Estimates, from a fitted model

Columns: ML-estimated shear modulus [GPa]; ML-estimated volume per atom [Å³/atom]; ML-estimated linear thermal expansion coefficient [10⁻⁶/K]; ML-estimated hardness [gigapascals]
Cu$_{2}$Ga$_{0.2}$Ba$_{0.8}$Se$_{3}$, 20.1 23.1 15.9 1.96
SnVCr$_{2}$, 64 14.65 12.4 5.1
Cd$_{2}$Zr$_{2}$SiC$_{2}$, 75 15.95 9.3 5.4
AlHf$_{4}$C$_{3}$, 136 14.43 7.4 8.3
FeNaAsHO$_{5}$, 38.4 11.18 12.0 4.06
Cd$_{3}$Se$_{2}$S, 16.7 27.0 4.1 0.98
As$_{7.92}$In$_{0.08}$S$_{8.1}$, 7.1 25.2 32.0 0.62
Al$_{2}$BaGd$_{2}$O$_{7}$, 94 12.27 9.5 10.3
Nb3C2, 142 12.75 6.9 14.2
Zn$_{12}$BaSe$_{10}$S$_{3}$, 27.2 22.8 9.3 1.93
MoSc$_{6}$Mg$_{6}$Sr$_{4}$O$_{21}$, 78 12.07 9.6 8.7
Ba$_{2}$SiP$_{12}$, 21.3 23.4 12.0 4.88
Hf$_{2}$Ba$_{3}$SO$_{9}$, 68 14.86 9.8 7.6
Mn$_{2}$NB$_{2}$, 140 8.26 10.1 16.6
terbium trihydride (TbH$_{3}$), 53 9.78 13.2 6.7
Cr$_{2}$GeN, 84 11.40 12.2 4.00
HNi$_{2}$In, 49.5 10.75 15.5 3.51
SiNiO$_{3}$, 79 10.12 10.0 9.7
CrNbSe4, 27.7 20.7 11.4 3.06
Sr$_{0.3}$Ca$_{0.7}$Al$_{2}$Ge$_{2}$, 40.6 22.1 13.4 4.46
Zn$_{3}$H$_{4}$S$_{2}$O$_{11}$ (C2/c, No. 15), 28.5 9.96 12.2 3.28
Nb$_{5.8}$Ni$_{7.2}$, 77 13.88 9.3 11.0
Hf6Sb23, 32.0 26.3 12.2 2.50
Mg$_{8}$Tm$_{4}$Ge$_{7}$, 46.1 21.0 14.8 4.31
Al$_{8}$La$_{4}$Hf, 45.6 23.0 11.9 4.63
Hg$_{3}$ZnCaGeTe$_{7}$, 13.5 30.8 13.3 1.16
Ti2SnSi, 64 17.47 10.3 7.1
ScGa$_{2}$F$_{9}$, 37.6 13.07 15.9 3.62
Cr3H6NaO14S2, 40.7 9.66 14.6 5.8
Sn$_{0.94}$Ga$_{0.06}$, 17.2 27.6 18.8 1.09
As$_{3}$Ru, 86 18.08 8.1 8.4
NiZnCr, 65 12.55 13.0 3.38